Estimates, from a fitted model

Columns: ML-estimated enthalpy of formation from the elements [eV/atom]; ML-estimated bulk modulus [GPa]
GdNdS3 = -2.3 80
ZnRbP3O9 = -2.4 37.6
CdEu5Si3 = -0.62 42.4
NiCl4 = -0.64 18.8
Br5NPb2 = -0.54 19.6
SnNdNa8Sb5 = -0.58 28.1
GaHoO3 = -3.1 188
Cs6H4S5 = -1.0 14.1
C6N [P6/mmm] = 0.16 90
K3Y2ClO8 = -2.3 59
Au5Br7 = -0.15 15.0
Si3H2Se7 = -0.43 12.9
PdV2 = -0.15 192